ML-r2SCAN+rVV10 gives a (011) slab of Ba₂GaBiO₅ (Pnma) an E_vac − E_VBM of 4.46 eV.